Neural-network predictions for materials that may not exist.

crystal & symmetry & system & theory & remark & result \\
\hline
amorphous MgO-SiO₂-Sc₂O₃ (26.2 mol% SiO₂ and 4.7 mol% Sc₂O₃, balance MgO) & - & - & ML-DFT (r2SCAN) & a learned potential made the glass & formation energy -2.98 eV/atom \\
Zn₂P₂O₇ & C2/m & substitutional Cu impurity at the Zn site (Cu_Zn), growth conditions giving the lowest defect formation energy & ML-r2SCAN with HSE06 band edges & further charges may be stable & formation energy with Fermi level in mid gap 0.04 eV \\
KLi3Hf7Zr14S44 & Cmm2 & at 300 K & ML-r2SCAN+rVV10 & - & isotopically pure lattice thermal conductivity 2.32 W/(m K) \\
Mg₀.₈₁₂₅Cd₀.₁₈₇₅S/In₀.₅₆₂₅Al₀.₄₃₇₅As₀.₄₃₇₅P₀.₅₆₂₅ heterostructure, coherently strained to (001)-oriented InP & - & - & ML-HSE06 + SOC & this method failed a lab check & electron barrier from the first layer into the second -0.18 eV \\
W₆₅B₂₇Ni₈ glass & - & - & ML-DFT (r2SCAN) & a learned potential made the glass & formation energy 0.11 eV/atom \\
Y₆TaO₁₂ & R3̄ & - & ML-hybrid DFT (HSE06) & - & estimated band gap 0.00 eV \\
LiBiSe₂ & R3̄m & - & ML-hybrid DFT (HSE06) & - & estimated band gap 1.60 eV \\
Ba6SbPo2I3 & C2/m & - & ML-r2SCAN+rVV10 & - & plasma frequency 2.87 eV \\